Neural-network predictions for real and hypothetical materials (not calculations).

[ML-r2SCAN+rVV10] ordered Ba0.25Sr0.75TiF6 [No. 36]: net moment = 0.000 μB per atom
[ML-r2SCAN+rVV10] Ca2 Cs2 S12 Sb2 Sn3 [No. 11]: net moment = 0.000 μB per atom
[ML-r²SCAN] In2 Mg3 S6 [No. 164]: net moment = 0.000 μB per atom
[ML-r²SCAN] Pt1 Rh5 Sc6 [No. 65]: net moment = 0.001 μB per atom